A fitted model's guesses for known or invented materials.

compound	space group	method	remark	result
Rb3KRu2O8	P-1	ML-r2SCAN	-	valence-band density-of-states effective mass 18.5 m₀
NiV2Sb	Pnma	ML-r2SCAN	-	real part ε_1 of the complex permittivity for 633 nm light 6.6
La₂MgRh₃As₄	P4̄m2, No. 115	ML-r2SCAN	-	real part ε_1 of the complex permittivity for 633 nm light 2.8
Sr₁₆Zr₃GeO₂₄	P1, No. 1	ML-HSE06	-	optical birefringence 0.010
Sc₂RuGa₂	C2/m, No. 12	ML-r2SCAN	-	best-axis ρλ 13.4 ×10⁻¹⁶ Ω m²
cubic CoSi₂(110)/rhombohedral CaCO₃(0001) stack	-	ML-r2SCAN+rVV10	-	interface dipole Δ 1.42 eV
MnCoSnGeF₈	P4/nmm, No. 129	ML-r2SCAN+rVV10	-	predicted minimum vertical gap between the valence and conduction bands 2.44 eV
amorphous Si71Sr18Mg11 oxynitride with 72% N	-	ML-r2SCAN+rVV10	a learned potential made the glass	mean nearest-neighbour bond distance 2.026 Å
P₈H₂₀I₂FeO₆	P1̄, No. 2	ML-r2SCAN+rVV10	-	CB1–CB2 separation within the CBM spin channel 0.05 eV
In₀.₀₆₂₅Al₀.₁₂₅Ga₀.₈₁₂₅N/Mg₀.₂₅Cd₀.₀₆₂₅Zn₀.₆₈₇₅O heterojunction on GaN(101̄0)	-	ML-HSE06 + SOC	-	predicted energy gap of the second layer 2.99 eV
Zn₄Ga₃	C2/m, No. 12	ML-r2SCAN	-	CIE 1976 lightness 93.5
AgSbSe₂	C2/m, No. 12	ML-HSE06	-	predicted E_g^dir (with SOC) 0.93 eV
Pt2Ag	C2/m	ML-r2SCAN	-	real part ε_1 of the complex permittivity for 633 nm light -14.0
LaAg₃Zr₄	P4/mmm, No. 123	ML-r2SCAN	-	interband ε_2 at 1.5 eV 26.9
Pd₅Ge	Cmmm, No. 65	ML-r2SCAN	-	best-axis ρλ 10.1 ×10⁻¹⁶ Ω m²
R-3 NiTiO3(10-11) on Pcca BiGaO3(100), fit 2	-	ML-r2SCAN+rVV10	-	interface dipole Δ 0.92 eV